Machine-learning estimates, not calculations

SrIn2P2(10-10)/KZnF3(110) stack
functional: ML-predicted r2SCAN+rVV10
work of separation: 0.4 J/m²

R-3 CaPdF6(01-12) on P3121 GaPO4(10-10)
functional: ML-predicted r2SCAN+rVV10
work of separation: 0.7 J/m²

LaInO3(100)/GaAs(110) stack
functional: ML-predicted r2SCAN+rVV10
work of separation: 1.3 J/m²

GeS(100)/Rb2S(111) stack
functional: ML-predicted r2SCAN+rVV10
work of separation: 0.3 J/m²